Neural-network predictions for possibly hypothetical materials:

| Formula | Space group | System | Theory | E_f [eV] |
|---|---|---|---|---|
| rhombohedral Ba2Pt3O8 | R-3m | neutral O vacancy (VO), O-rich | ML-r²SCAN | 2.08 |
| tetragonal Zr4NbCu5 | I4/m | neutral Cu vacancy (VCu), Cu-rich | ML-r²SCAN | 1.30 |
| rhombohedral La3Ni7Zn2 | R-3m | neutral La vacancy (VLa), La-rich | ML-r²SCAN | 1.49 |
| Gd2BiAs3 | Immm | neutral As vacancy, As-rich | ML-r²SCAN | 1.72 |
| Ni4Pd4Cu | I4/mmm | neutral Ni vacancy, Ni-rich | ML-r²SCAN | 1.07 |
| rhombohedral Cu3Sn4 | R-3m | neutral Cu vacancy (VCu), Cu-rich | ML-r²SCAN | 0.30 |
| cubic Ti7ScC8 | Fm-3m | neutral Sc vacancy (VSc), Sc-rich | ML-r²SCAN | 6.67 |
| hexagonal LaMnIn | P-62m | neutral La vacancy (VLa), La-rich | ML-r²SCAN | 2.80 |
| monoclinic NbVO5 | C2/m | neutral O vacancy (Vac_O), O-rich | ML-r2SCAN+U | 3.15 |
| cubic Al4Ru7Ge6 | Im-3m | neutral Al vacancy (VAl), Al-rich | ML-r²SCAN | 2.74 |
| monoclinic PtAg2 | Cm | neutral Ag vacancy (VAg), Ag-rich | ML-r²SCAN | 0.82 |
| orthorhombic Y2WO6 (yttrium oxytungstate) | Pmn21 | neutral O vacancy (VO), O-rich | ML-r²SCAN | 5.50 |
| tetragonal MgGaAgHgTe4 | I-42m | neutral Ga vacancy (VGa), Ga-rich | ML-r²SCAN | 2.96 |
| cubic TiSi26C27 | F-43m | neutral Si vacancy (VSi), Si-rich | ML-r²SCAN | 6.23 |
| orthorhombic Li2Ca5Hf3Ta6 | Cmm2 | neutral Hf vacancy (VHf), Hf-rich | ML-r²SCAN | 2.30 |
| trigonal Cu4Ge9Ir6W2S17 | P3m1 | neutral Ir vacancy (VIr), Ir-rich | ML-r²SCAN | 2.20 |
| rhombohedral HgAlSbTe | R3m | neutral Al vacancy (VAl), Al-rich | ML-r2SCAN+rVV10 | 2.57 |
| rhombohedral Tm7S9 | R-3 | neutral S vacancy (VS), S-rich | ML-r2SCAN+rVV10 | 5.14 |
| orthorhombic SrPdSe2 | Cmcm | neutral Sr vacancy (VSr), Sr-rich | ML-r2SCAN+rVV10 | 6.02 |
| monoclinic Tb5S7 | C2/m | neutral S vacancy (VS), S-rich | ML-r²SCAN | 4.45 |
| triclinic RbNa2AgO2 | P-1 | neutral Rb vacancy (VRb), Rb-rich | ML-r²SCAN | 2.59 |
| monoclinic CaPb4O9 | C2 | neutral Ca vacancy (VCa), Ca-rich | ML-r²SCAN | 10.14 |
| Ag2ZnGeTeSe3 | Cm | neutral Ag vacancy, Ag-rich | ML-r²SCAN | 0.16 |
| tetragonal ordered CrSb0.8As1.2 | P422 | neutral Cr vacancy (VCr), Cr-rich | ML-r²SCAN | 1.54 |
| monoclinic Mg2Lu2Ti5O15 | C2/m | neutral O vacancy (VO), O-rich | ML-r²SCAN | 5.58 |
| tetragonal MoGa2 | I4/mmm | neutral Mo vacancy (VMo), Mo-rich | ML-r²SCAN | 1.02 |
| GaCrSiO5 | Pnnm | neutral Cr vacancy, Cr-rich | ML-r²SCAN | 9.13 |
| orthorhombic YScO2(O2) | Imma | neutral O vacancy (VO), O-rich | ML-r²SCAN | 0.78 |
| Ba3Sc(BO3)3 | C2 | neutral O vacancy, O-rich | ML-r²SCAN | 6.30 |
| tetragonal CaFe4Ge2 | P42/mnm | neutral Ca vacancy (VCa), Ca-rich | ML-r²SCAN | 2.90 |
| Na2Ti8GeO19 | P1 | neutral Na vacancy, Na-rich | ML-r²SCAN | 4.81 |
| triclinic MgVSiO5 | P1 | neutral O vacancy (Vac_O), O-rich | ML-r2SCAN+U | 3.63 |